These calculated values have been blurred a little, so none is exact.

For S(O)–Cu(Zn) in zinc oxide (remark: Cu_Zn–S_O can rearrange into a lower defect), the binding energy (positive if they attract) (between neutral defects) expected from approximate hybrid DFT (HSE06) is 0.1 eV.
This section concerns Ga(Al)–C(Al) in α-alumina, whose binding energy (positive if they attract) (between neutral defects) in approximate hybrid DFT (HSE06) is about -0.46 eV.
Next is Oᵢ–Si(La) in A-type lanthanum oxide, where approximate hybrid DFT (HSE06) puts the binding energy (positive if they attract) (between neutral defects) at 2.79 eV.
Approximate hybrid DFT (HSE06) predicts the binding energy (positive if they attract) (between neutral defects) for Y(Hf)–La(Zr) in ordered Hf₀.₅Zr₀.₅O₂ (Pc, an ordered alloy) to be about 1.4 eV.
Note that the approximate hybrid DFT (HSE06) binding energy (positive if they attract) (between neutral defects) for Nᵢ–Si(Hf) in monoclinic hafnium oxide (P2₁/c) (remark: N_i can rearrange into a lower defect) is about 1.78 eV.
We report the approximate hybrid DFT (HSE06) binding energy (positive if they attract) (between neutral defects) for Zr(Hf)–Ba(Hf) in monoclinic hafnium oxide (P2₁/c) (remark: the host may rearrange around Ba_Hf–Zr_Hf(0); the host may rearrange around Ba_Hf(0)) as about -0.58 eV.
Within the approximate hybrid DFT (HSE06) approximation, the binding energy (positive if they attract) (between neutral defects) for Vac(Ga)–As(Ga) in gallium arsenide (remark: As_Ga–v_Ga can rearrange into a lower defect; v_Ga can rearrange into a lower defect) takes the value 2.3 eV.
